Surrogate-model predictions

surrogate r²SCAN+rVV10 gives Ru(10-10) [P6_3/mmc] on top of TmOI(001) [P4/nmm] (remark: this method failed a lab check: work of separation) a work of separation W_sep of 0.81 J/m^2. surrogate r²SCAN+rVV10 gives Er(10-11) [P6_3/mmc] on top of TiAl(101) [P4/mmm] a work of separation W_sep of 2.7 J/m^2. surrogate r²SCAN+rVV10 gives Cu(001) on a Ta2Si(112) (CuAl2 type) substrate (remark: this method has passed no lab check, and failed one on pairs that react) a work of separation W_sep of 3.59 J/m^2. surrogate r²SCAN+rVV10 predicts that Al(111) on a N-terminated Ti3AlN(111) (antiperovskite type) substrate (remark: this method has passed no lab check, and failed one on pairs that react) has a work of separation W_sep of 2.26 J/m^2.